Properties predicted by machine learning for real and hypothetical materials (not first-principles results)

We ran ML-G0W0 with spin-orbit coupling on BiMnSbS4 (P2_1) and found that its predicted VBM–CBM gap is 1.7 eV.